Estimates, from a fitted model

Columns: ML-estimated melting point [kelvins]; ML-estimated linear thermal expansion coefficient [10⁻⁶/K]; ML-estimated heat conductivity [W/m·K]; ML-estimated volume per atom [Å³]; ML-estimated bulk modulus [GPa]
DyI3O9 | 908, 22.3, 1.2, 15.22, 45.2
CsGa13 (Fm-3c) | 592, 20.2, 22, 21.0, 51
Lu5Li3 | 1027, 17.7, 18, 26.8, 35.3
potassium calcium fluoride | 1409, 21.5, 4.4, 16.75, 50
Ge2H2O3 | 503, 20.1, 2.2, 13.27, 17.7
CrTe1.44S0.16 (C2/m, monoclinic) | 1225, 12.3, 1.6, 23.6, 47.2
Ti2Hf (Fd-3m, cubic) | 1826, 7.5, 17, 19.28, 104
Tl4CdBr6 | 617, 31.6, 0.30, 31.9, 18.1
Cd3Er2H12 | 751, 19.9, 2.1, 10.39, 48.2
Ni2DyGe | 1566, 13.0, 11, 15.69, 122
RbNb | 857, 29.3, 18, 41.1, 13.8
CClSb | 526, 24.4, 2.9, 25.1, 13.7
CeZr3 | 1556, 7.6, 12, 25.2, 67
Bi2Sn4InS4I9 | 655, 21.8, 0.32, 35.5, 18.4
Ag12Te13I4 | 755, 20.1, 0.35, 30.1, 25.2
RbI3 | 519, 53.3, 0.46, 45.6, 6.3